Estimates, from a fitted model

Table. ML-estimated average atomic volume [Å³].
BF$_{3}$N$_{4}$Se$_{4}$ is 18.2
Cd$_{2}$Eu is 28
Mn$_{0.24}$Al$_{8}$Fe$_{2.76}$ is 14.2
CuLaTe2O6F is 15.1
B$_{6}$Ba$_{2}$I$_{9}$ is 32
Ce3Ba3Sn6S2Se18 is 28
CsNaV2O6 is 16.8
Au$_{12}$Li$_{23}$Sn$_{9}$ is 16.5
CeSbSe$_{3}$ is 27
HHoO$_{5}$W [P2$_{1}$/c] is 11.6
IO$_{5}$P is 13.7
CCuEuF [P4/nmm] is 15.0
Ag$_{3}$K$_{2}$NaO$_{3}$ is 20
C$_{6}$K$_{2}$LiMnN$_{6}$ is 17.1
Rb2OsCl6 is 27
Hg$_{3}$S$_{2}$Cl$_{1.52}$Br$_{0.48}$ is 26